# Surrogate-model predictions for known or invented materials

Formula & Space group & Theory & Remark & Predicted E_gap [eV] \\
\hline
Ni4AlGe3 & R3 & ML-r2SCAN meta-GGA & - & 0.00 \\
monoclinic CdZn2Be2S5 & No. 5 & ML-r2SCAN meta-GGA & - & 3.30 \\
cubic Ga7As5Se3 & No. 198 & ML-r2SCAN+rVV10 & - & 1.12 \\
orthorhombic Rb2LiAlP2 & No. 72 & ML-r2SCAN+rVV10 & - & 2.09 \\
monoclinic Ca3Nd7RhCO16 & No. 8 & ML-r2SCAN meta-GGA & 4f levels left out & 1.96 \\
orthorhombic BaZr2Se4 & No. 63 & ML-r2SCAN+rVV10 & - & 0.00 \\
monoclinic Bi2MgZrO6 & No. 14 & ML-r2SCAN meta-GGA & - & 3.32 \\
monoclinic YLuIn6Sn6Pd2 & No. 11 & ML-r2SCAN meta-GGA & - & 0.00 \\
tetragonal CaAg2In2 & No. 129 & ML-r2SCAN+rVV10 & - & 0.00 \\
rhombohedral NiCr7O12 & No. 161 & ML-r2SCAN+U & - & 0.00 \\
trigonal Sr3CaY3MgPd4Au4 & No. 156 & ML-r2SCAN meta-GGA & - & 0.00 \\
monoclinic Sr2GaWO5N & No. 9 & ML-r2SCAN meta-GGA & - & 3.21 \\
monoclinic Zr8Sc12C5Se10N3O2 & No. 6 & ML-r2SCAN meta-GGA & - & 0.00 \\
hexagonal Ca2YMgSc2Ir2O9 & No. 194 & ML-r2SCAN meta-GGA & - & 0.00 \\
LiBa2OsN4 & P21/m & ML-r2SCAN meta-GGA & - & 0.00 \\
Y3Ta2Co15Re & P63/mmc & ML-r2SCAN meta-GGA & - & 0.00 \\